Surrogate-model predictions

{"formula": "wurtzite ZnO", "sg": "P63mc", "case": "nearest-neighbor pair of a Fe interstitial and La substituting for Zn", "xc": "estimated HSE06", "complex binding energy for total charge +2 [eV]": -0.48}
{"formula": "diamond (C)", "case": "nearest-neighbor pair of interstitial manganese and arsenic replacing a carbon atom", "xc": "surrogate HSE06", "charge-conserving binding energy for As_C(0) + Mn_i(-1) → As_C–Mn_i(-1) [eV]": 2.24}
{"formula": "silicon", "case": "extra, interstitial chlorine atom paired with a lithium atom at an interstitial site", "xc": "ML-HSE06", "binding energy evaluated at the valence band's top [eV]": -0.04}
{"formula": "HfO2", "sg": "Pca21", "case": "extra, interstitial nitrogen atom beside substitutional nitrogen on the oxygen sublattice", "xc": "estimated HSE06", "reaction energy gain for N_O(+2) + N_i(+2) → N_O–N_i(+4) [eV]": 1.32}